Formula  Symmetry  Case  Theory  Remark  Result
Ga<sub>6</sub>In<sub>3</sub>Zn<sub>2</sub>Mn<sub>19</sub>Ta<sub>6</sub>  Fm-3m  -  ML-r2SCAN meta-GGA  without LO-TO splitting  top zone-centre optical mode 289 cm⁻¹
bilayer Mo2Se3  -  -  ML-r²SCAN+rVV10  this method failed a lab check  W<sub>sep</sub> 0.37 J/m²
LiTaO<sub>3</sub>(10−10) (lithium niobate type)–W(110) interface  -  -  ML-r²SCAN+rVV10 with HSE06 band edges  -  electron injection barrier 1.0 eV
La2WO3  Immm  neutral O vacancy, O-rich  ML-r2SCAN meta-GGA  -  energy of formation 6.0 eV
Sc<sub>3</sub>Mg<sub>3</sub>Pd<sub>2</sub>Nb intermetallic  P-62m  -  ML-r2SCAN meta-GGA  -  shear modulus G 24 GPa
Sb<sub>2</sub>SSe<sub>2</sub>  P-3m1  -  ML-r²SCAN+rVV10  -  formation energy from the elements -0.3 eV atom⁻¹
non-crystalline SiO<sub>2</sub>-Al<sub>2</sub>O<sub>3</sub>-ZnO (molar ratio 75.1:15.6:9.2)  -  -  ML-r²SCAN+rVV10  a learned potential made the glass  Young's modulus 75 GPa
CaSe(100) on Ca<sub>2</sub>ZnN<sub>2</sub>(001), lattice match 3  -  -  ML-r²SCAN+rVV10  this method failed a lab check  ideal work of separation 0.7 J/m²